ML-PBEsol gives distrontium iridium tetroxide (Fm-3m) a DOS(E_F) of 0.601 per eV per atom.